the (110) La4TiO4Se4 surface (C2/m) (from the bulk band edges) was studied in ML-DFT-HSE06, where its E_vac − E_VBM equals 5.45 eV. Within ML-r²SCAN with HSE06 band edges, an Er-on-La substitution in lanthanum orthoniobate (I4_1/a) (under the most favorable growth conditions for the defect) (remark: further charges may be stable) is found to have a midgap formation energy of 0.35 eV. Within ML-DFT-HSE06, La5Ga3Ti3O18 (P-1) is found to have a predicted energy gap of 4.58 eV. Within ML-r²SCAN+rVV10, a-Al26.2Ca11B5.1O57.8 (remark: a learned potential made the glass) is found to have an E of 97 GPa. a-Sn20Zr8.4Zn4.2Ga2.5O64.9 was studied in ML-r²SCAN+rVV10 (remark: a learned potential made the glass), where its ρ equals 6.14 g/cm³. Within ML-DFT-r2SCAN, Sc2SnTe4 (C2/m) is found to have a predicted energy gap of 0.30 eV. Within ML-r²SCAN with HSE06 band edges, the Au3Cu–zinc oxide (0001) interface (remark: this method failed a lab check) is found to have a Schottky barrier height for electrons of 0.18 eV. Cs6Rb3Cr4Ru2I27 (P6_3/mmc) was studied in ML-r²SCAN+U+rVV10 and HSE06, where its static dielectric constant κ equals 7.6.